# Machine-learning estimates (not calculations)

ML-r2SCAN predicts that melilite-type Ba2MgGe2O7 (T = 300 K) has a κ_lat without phonon-isotope scattering of 2.74 W/m·K. ML-r2SCAN gives a (001) slab of Zr4VMoC2Zn2 (space group Pmma) a work function Φ of 3.88 eV. ML-r2SCAN+rVV10 predicts that a (100) slab of In2Ga2TcAt8Br3 (space group P21/c) has a specific surface energy of 0.15 J/m^2. ML-r2SCAN+rVV10 on a learned potential's paths predicts that Tb_i migration in Tb3GaSb4 (space group P-43m) (ion charge: 3, path: the easiest) has an activation barrier for hopping of 1.13 eV. ML-r2SCAN+rVV10 predicts that monolayer GaTe contacted by TiSe2 has an unrelaxed W_sep of 0.25 J/m^2. ML-r2SCAN+U predicts that FrMgVF6 (space group Imma) has an estimated VBM–CBM gap of 1.90 eV. ML-r2SCAN gives the Cu host with Rh solute at T = 900 K a Gibbs free energy of grain boundary segregation of -0.13 eV. ML-r2SCAN with HSE06 band edges predicts that the YIr/ZnS(110) metal-semiconductor junction (remark: this method failed a lab check) has an n-SBH of 0.99 eV. ML-r2SCAN with HSE06's shift gives non-crystalline Se-Te-Ge-Si (9 at.% Te, 6 at.% Ge and 3 at.% Si, balance Se) (remark: a learned potential made the glass; this method failed a lab check) an estimated Tauc gap of 1.33 eV. ML-r2SCAN+rVV10 predicts that Ba8AsP3Cl4 (space group R-3m) has a ΔHf of -2.01 eV atom⁻¹. ML-r2SCAN predicts that Sc5Pd6Zn (space group Immm) has a Drude plasma frequency of 4.94 eV. ML-r2SCAN with HSE06's shift gives non-crystalline lanthanum zirconium oxide (La0.73Zr0.27O1.635) (remark: a learned potential made the glass; this method failed a lab check) an estimated Tauc gap of 5.09 eV. ML-r2SCAN predicts that the interface between Co3W and Al2O3 (remark: a learned potential made the glass) has a rigid work of separation of 1.82 J/m^2. an ML model of a dielectric-dependent hybrid+SOC predicts that the K0.5Na0.5NbO3/K0.5Ag0.5Ta0.25Nb0.75O3 interface, pseudomorphic on YAl0.25Lu0.75O3(001) (remark: this method failed a lab check) has a conduction band offset of K0.5Ag0.5Ta0.25Nb0.75O3 with respect to K0.5Na0.5NbO3 of 0.02 eV. ML-PBEsol gives the (102) surface of TiTa3C (space group Amm2) a work function Φ of 4.22 eV. ML-r2SCAN+rVV10 gives CuAu(101) on RuSi(110) (caesium chloride structure) (remark: this method failed a lab check) an interfacial work of separation of 2.79 J/m^2.